| formula | theory | remark | estimated optical band gap (Tauc) [eV] |
|---|---|---|---|
| non-crystalline In35S65 | ML-r2SCAN with HSE06's shift | a learned potential made the glass; this method failed a lab check | 1.87 |
| non-crystalline 35.1Al2O3·64.9SrO | ML-r2SCAN with HSE06's shift | a learned potential made the glass; this method failed a lab check | 4.91 |
| non-crystalline 75.3SiO2·21.6WO3·3.1K2O | ML-r2SCAN with HSE06's shift | a learned potential made the glass; this method failed a lab check | 4.65 |
| non-crystalline Si0.87Al0.13O1.407N0.352 | ML-r2SCAN with HSE06's shift | a learned potential made the glass; this method failed a lab check | 5.95 |
| non-crystalline Sn9As68Sb23 | ML-r2SCAN with HSE06's shift | a learned potential made the glass; this method failed a lab check | 0.40 |
| non-crystalline 51.1HfO2·28.3ZnO·8.7Al2O3·12ZrO2 | ML-r2SCAN with HSE06's shift | a learned potential made the glass; this method failed a lab check | 5.13 |
| amorphous Hf-B-O-N (cation ratio Hf:B = 73:27, N/(N+O) = 0.71) | ML-r2SCAN with HSE06's shift | a learned potential made the glass; this method failed a lab check | 3.13 |
| non-crystalline 88.9TiO2·11.1Y2O3 | ML-r2SCAN with HSE06's shift | a learned potential made the glass; this method failed a lab check | 4.13 |
| non-crystalline Ga0.63Mg0.16Al0.14B0.07O0.437N0.655 | ML-r2SCAN with HSE06's shift | a learned potential made the glass; this method failed a lab check | 2.94 |
| non-crystalline 80.2Ta2O5·12.6GeO2·7.2TiO2 | ML-r2SCAN with HSE06's shift | a learned potential made the glass; this method failed a lab check | 4.64 |
| amorphous Si64Al36 oxynitride with 50% N | ML-r2SCAN with HSE06's shift | a learned potential made the glass; this method failed a lab check | 5.13 |
| non-crystalline 75TiO2·25BaO | ML-r2SCAN with HSE06's shift | a learned potential made the glass; this method failed a lab check | 4.29 |
| non-crystalline As32Sb31Te37 | ML-r2SCAN with HSE06's shift | a learned potential made the glass; this method failed a lab check | 0.52 |
| amorphous Ba69Zr31 oxide | ML-r2SCAN with HSE06's shift | a learned potential made the glass; this method failed a lab check | 4.53 |
| non-crystalline Si0.74Ba0.2La0.06O1.377N0.262 | ML-r2SCAN with HSE06's shift | a learned potential made the glass; this method failed a lab check | 5.51 |
| non-crystalline 52.4Nb2O5·25.4SiO2·15.9ZrO2·6.3Ta2O5 | ML-r2SCAN with HSE06's shift | a learned potential made the glass; this method failed a lab check | 4.29 |